# Properties predicted by machine learning for materials that may not exist (not first-principles results)

| Compound | Method | Remark | Hole barrier from the first layer into the second [eV] |
|---|---|---|---|
| CaTi0.75Sn0.25O3/Sr0.5Pb0.5Hf0.25Ti0.75O3 interface on SrTiO3(001) | an ML model of a dielectric-dependent hybrid + spin-orbit coupling | this method failed a lab check | -1.37 |
| β-Al1.25In0.25Ga0.5O3/β-Al0.75In0.25GaO3 on β-In0.25Ga1.75O3(001) | an ML model of a dielectric-dependent hybrid + spin-orbit coupling | this method failed a lab check | -0.17 |
| β-AlGaO3/β-Ga2O3 on β-Al0.25In0.25Ga1.5O3(001) | an ML model of a dielectric-dependent hybrid + spin-orbit coupling | this method failed a lab check | -0.09 |
| AgTaO3/BiScO3 interface on Sr0.5Pb0.5SnO3(001) | an ML model of a dielectric-dependent hybrid + spin-orbit coupling | this method failed a lab check | -0.11 |
| NaSb0.5Ta0.5O3/BiGaO3 interface on SrTiO3(001) | an ML model of a dielectric-dependent hybrid + spin-orbit coupling | this method failed a lab check | -1.53 |
| Sr0.5Pb0.5Sn0.75Ti0.25O3/SrTiO3 interface on BaTiO3(001) | an ML model of a dielectric-dependent hybrid + spin-orbit coupling | this method failed a lab check | 0.36 |
| β-Ga0.5Al1.5O3/β-AlGa0.5In0.5O3 interface on β-Ga2O3(001) | an ML model of a dielectric-dependent hybrid + spin-orbit coupling | this method failed a lab check | -0.35 |
| SrSnO3/La0.5Bi0.5Al0.25Sc0.75O3 on AgTaO3(001) | an ML model of a dielectric-dependent hybrid + spin-orbit coupling | this method failed a lab check | -1.59 |